Machine-learning estimates, not calculations

Compound  Theory  Remark  Interface separation energy [J/m^2]
Ti-ended Ti2AlC(0001) (211 MAX type) with a Fe(110) overlayer  ML-r²SCAN+rVV10  this method has passed no lab check, and failed one on pairs that react  4.76